ML estimates (not calculations).

La (111)–TaN (10−11) (ε-TaN structure) interface / ML-r2SCAN+rVV10 (remark: this method failed a lab check) / work of separation: 2.98 J/m²
TiN (001)–HfO2 (001) (baddeleyite structure) interface / ML-r2SCAN+rVV10 (remark: this method failed a lab check) / work of separation: 1.40 J/m²
V (110)–NiSi (011) (MnP structure) interface / ML-r2SCAN+rVV10 (remark: this method failed a lab check) / work of separation: 4.30 J/m²
Co (0001)–Re-terminated ReB2 (0001) (rhenium diboride structure) interface / ML-r2SCAN+rVV10 (remark: this method failed a lab check) / work of separation: 5.03 J/m²
Ir (111)–TiC (001) (rock salt structure) interface / ML-r2SCAN+rVV10 (remark: this method failed a lab check) / work of separation: 3.60 J/m²
Co (0001)–Sn-terminated Zr2SnC (0001) (211 MAX structure) interface / ML-r2SCAN+rVV10 (remark: this method failed a lab check) / work of separation: 3.08 J/m²
Ce(111) on LaAlO3(10−10) (rhombohedral perovskite structure) / ML-r2SCAN+rVV10 (remark: this method failed a lab check) / work of separation: 1.59 J/m²
Fe(110) on MoN(0001) (δ-MoN structure) / ML-r2SCAN+rVV10 (remark: this method failed a lab check) / work of separation: 4.28 J/m²